# Output of a DFT surrogate for materials that may not exist

amorphous Ge28Si7Te49S16; an ML model of a learned potential; density 4.56 g/cm³